ML estimates for materials that may not exist (not calculations):

- CaPdCuAs2 (Imm2, #44): ML-r²SCAN unscreened intraband plasma energy 4.27 eV
- Zr3TiAu2Ga3 (P-62m): ML-r²SCAN transverse contraction ratio 0.295
- BaSr2Zn (P4/mmm): ML-r²SCAN reflectance at the dip 46.4 %
- Ca3NH3 (Pm-3m, #221): ML-r²SCAN phonon free energy at 1000 K -163 meV/atom